- amorphous Sr$_{0.4}$Sn$_{0.4}$Hf$_{0.2}$O$_{1.6}$: ML-r2SCAN (remark: a learned potential made the glass) zero-frequency dielectric constant 14
- NbN(100) (Fm$\bar{3}$m)/Ge$_{2}$ON$_{2}$(010) (Cmc2$_{1}$) interface: ML-r2SCAN+rVV10 with HSE06 band edges (remark: this method failed a lab check) Φ$_{Bn}$ 1.7 eV
- Bi$_{2}$Te$_{3}$(0001) (R$\bar{3}$m)/Ba$_{2}$ZnN$_{2}$(110) (I4/mmm) interface: ML-r2SCAN+rVV10 with HSE06 band edges VBM of Bi$_{2}$Te$_{3}$ relative to Ba$_{2}$ZnN$_{2}$ -0.5 eV
- TbAlCo in Pmma: ML-r2SCAN, quasi-harmonic to first order average linear CTE at 300 K (r2SCAN) 11 ppm/°C